Estimates for ideal, clean interfaces

compound; method; work of interfacial separation [J/m²]
I4/mmm Pt2Si(100) on Pm-3m VTc(100); ML-predicted r2SCAN+rVV10; 4.3